Estimated by a model fitted to DFT

compound & functional & remark & work of separation per unit area [J/m²] \\
\hline
LaCu₂(101̄1) (P6/mmm)/TaB₂(101̄1) (P6/mmm) stack & ML-predicted r2SCAN+rVV10 & - & 2.57 \\
Im-3m Li(100) on P6222 TaGe2(0001) & ML-predicted r2SCAN+rVV10 & - & 1.94 \\
I4/mmm TiH2(101) on R-3m RbLuSe2(10-11) & ML-predicted r2SCAN+rVV10 & this method failed a lab check: work of separation & 0.31 \\
Hf₂Si(001) (I4/mcm)/Ta₂Se(001) (P4/nmm) stack & ML-predicted r2SCAN+rVV10 & - & 2.05 \\
F-43m ScNiSb(110) on R-3 Ba2BiSbO6(11-20) & ML-predicted r2SCAN+rVV10 & - & 2.04 \\
Au(100) (Fm3̄m)/Gd₃BiO₃(100) (C2/m) stack & ML-predicted r2SCAN+rVV10 & this method failed a lab check: work of separation & 1.48 \\
I4/mcm CoSn2(101) on I4/mcm Zr2Ni(101) & ML-predicted r2SCAN+rVV10 & - & 3.37 \\
PdGa(110) (P2₁3)/BaSe(100) (Fm3̄m) stack & ML-predicted r2SCAN+rVV10 & this method failed a lab check: work of separation & 0.9 \\